Machine-learning estimates, not calculations

Within estimated r²SCAN+rVV10, orthorhombic Cu3Sn (001) on top of trigonal SiTe2 (0001) is found to have a work of separation per unit area of 0.68 J/m2. AlB2-type YSi2 (11-20) on top of trigonal SrMg2Sb2 (0001) was studied in estimated r²SCAN+rVV10 (remark: this method failed a lab check: work of separation), where its work of separation per unit area equals 0.92 J/m2. Within estimated r²SCAN+rVV10, zircon-type YVO4 (110) on top of tetragonal SrAu2O4 (100) is found to have a work of separation per unit area of 1.96 J/m2. cubic SrF2 (110) on top of cubic MgRh2O4 (100) was studied in estimated r²SCAN+rVV10, where its work of separation per unit area equals 1.1 J/m2. Within estimated r²SCAN+rVV10, cubic La2Hf2O7 (110) on top of cubic Rb3AuO (110) is found to have a work of separation per unit area of 0.9 J/m2. Within estimated r²SCAN+rVV10, rhombohedral IrF3 (10-14) on top of hexagonal AgCoO2 (0001) is found to have a work of separation per unit area of 1.95 J/m2. Within estimated r²SCAN+rVV10, cubic V3Sb (100) on top of cubic Mo3Si (111) is found to have a work of separation per unit area of 4.47 J/m2. monoclinic Ni3Sn4 (001) on top of hexagonal CuScO2 (10-10) was studied in estimated r²SCAN+rVV10 (remark: this method failed a lab check: work of separation), where its work of separation per unit area equals 0.86 J/m2. TaN (10-10) (P-6m2) on top of tetragonal CaHI (001) was studied in estimated r²SCAN+rVV10 (remark: this method failed a lab check: work of separation), where its work of separation per unit area equals 0.27 J/m2. TiSi2 (021) (Cmcm) on top of rhombohedral NaHF2 (01-12) was studied in estimated r²SCAN+rVV10 (remark: this method failed a lab check: work of separation), where its work of separation per unit area equals 0.44 J/m2. Within estimated r²SCAN+rVV10, hexagonal LaGa2 (10-11) on top of cubic TaC (100) is found to have a work of separation per unit area of 1.55 J/m2. cubic TbHg (110) on top of orthorhombic Ag3Sn (001) was studied in estimated r²SCAN+rVV10, where its work of separation per unit area equals 1.84 J/m2.